A fitted model's guesses (not first-principles results)

ML-DFT-r2SCAN run on SiO₂/HfO₂ (amorphous, oxide dipole layer with Ta/Zr = 50/50) (remark: a learned potential made the glass; this method failed a lab check; the HfO2 is largely crystalline) finished: Vt shift = -0.12 V
ML-r2SCAN+rVV10 run on Pr₃Al₄Fe₉Si₇ (space group P6̄2m, No. 189), (202̄1) surface plane finished: surface energy per unit area = 1.8 J/m2
ML-DFT-r2SCAN run on Si₄₀C₃₉ (space group I4̄, No. 82), V(C) (q = 0) defect, C-rich finished: formation enthalpy = 3.1 eV
ML-r2SCAN+D3 run on Te₀.₇₅As₀.₁₄Ge₀.₁₁ glass (remark: a learned potential made the glass) finished: predicted bandgap without tail states = 0.9 eV
ML-DFT-r2SCAN run on Li2CaSnS4 (space group C2) finished: K0 = 36 GPa
ML-DFT-r2SCAN run on Li₂BeSnSe₄ (space group I4̄, No. 82) finished: heat of formation = -1.0 eV atom⁻¹
ML-r2SCAN+rVV10 with HSE06 band edges run on Au(110) (Fm3̄m)/CaO(100) (Fm3̄m) Schottky contact (remark: this method failed a lab check) finished: Schottky barrier height for electrons = 3.0 eV
ML-r2SCAN+rVV10 run on bilayer ScLiP₂S₆ (remark: this method failed a lab check) finished: work of adhesion (Wad) = 0.23 J/m2
ML-DFT-HSE06 run on Se₃Sn₂S₂ (space group R3̄m, No. 166) finished: predicted bandgap energy = 0.1 eV
ML-DFT-r2SCAN run on Ba2MgAsP (space group C2/m) finished: static relative permittivity = 18
ML-DFT-r2SCAN run on Y5NS4 (space group Immm), (001) surface finished: surface energy per unit area = 0.7 J/m2
ML-r2SCAN+rVV10 run on Cs₃Ge₂Cl₇ (space group I4/mmm, No. 139) finished: K0 = 23 GPa